Surrogate-model predictions

Formula, Method, Remark, Result
Cm B4C(010) on Fm-3m RbF(100), ML-predicted r2SCAN+rVV10, -, separation work 0.28 J m⁻²
YSe(100)/PtSb(10-11) interface, ML-predicted r2SCAN+rVV10, -, separation work 1.98 J m⁻²
film of Mo(110) on Y-terminated YB2(11−21), ML-predicted r2SCAN+rVV10, "this method has passed no lab check, and failed one on pairs that react", ideal work of separation (W_sep) 2.4 J m⁻²
Pd3Sn(111)/SrAg5(0001) interface, ML-predicted r2SCAN+rVV10, -, separation work 2.42 J m⁻²
LaPd3(100)/ZnSb(010) interface, ML-predicted r2SCAN+rVV10, this method failed a lab check: work of separation, separation work 2.17 J m⁻²
P-3m1 Ac2O3(0001) on P-3m1 Mg3Sb2(0001), ML-predicted r2SCAN+rVV10, -, separation work 1.11 J m⁻²
Lu(0001)/Ti2N(110) interface, ML-predicted r2SCAN+rVV10, -, separation work 3.43 J m⁻²
cubic GeTe(110)/Sr2GeSe4(010) interface, ML-predicted r2SCAN+rVV10, -, separation work 0.46 J m⁻²
RuB2(110)/CaS(100) interface, ML-predicted r2SCAN+rVV10, this method failed a lab check: work of separation, separation work 0.92 J m⁻²
Cmcm TiSi2(010) on P21/m Nb2Se3(10-1), ML-predicted r2SCAN+rVV10, -, separation work 1.54 J m⁻²
RbI(110)/HfO2(011) (Pbca) interface, ML-predicted r2SCAN+rVV10, -, separation work 0.69 J m⁻²
Cmc21 WP2(010) on Pmc21 ScAlN2(010) [wurtzite (10-10)], ML-predicted r2SCAN+rVV10, this method failed a lab check: work of separation, separation work 2.69 J m⁻²
Ni2Ge(100)/ThO2(111) interface, ML-predicted r2SCAN+rVV10, this method failed a lab check: work of separation, separation work 1.29 J m⁻²
P42/nmc ZrO2(001) on C2/c NdB3O6(10-1), ML-predicted r2SCAN+rVV10, -, separation work 1.33 J m⁻²
NbSe2(0001)/BeO(0001)B interface, ML-predicted r2SCAN+rVV10, this method failed a lab check: work of separation, separation work 0.5 J m⁻²
La2BiO2(101)/Ta2C(10-10) interface, ML-predicted r2SCAN+rVV10, -, separation work 2.35 J m⁻²
Pt(111)/Sc4C3(110) interface, ML-predicted r2SCAN+rVV10, this method failed a lab check: work of separation, separation work 3.53 J m⁻²
GaSb(110)/MgH2(100) interface, ML-predicted r2SCAN+rVV10, -, separation work 0.64 J m⁻²
SrSn(010)/Ag(110) interface, ML-predicted r2SCAN+rVV10, -, separation work 1.16 J m⁻²
P-421c Pd4S(100) on I4/mmm In(101), ML-predicted r2SCAN+rVV10, -, separation work 2.94 J m⁻²
SnS(100)/orthorhombic perovskite BaTiO3(010) interface, ML-predicted r2SCAN+rVV10, -, separation work 0.49 J m⁻²
PtTe(0001)/CaH2(001) interface, ML-predicted r2SCAN+rVV10, this method failed a lab check: work of separation, separation work 0.5 J m⁻²
YbSi2(11-20)/ScSi(010) interface, ML-predicted r2SCAN+rVV10, -, separation work 1.96 J m⁻²
Hf3AlN(010)/Pt2Si(112) interface, ML-predicted r2SCAN+rVV10, -, separation work 4.49 J m⁻²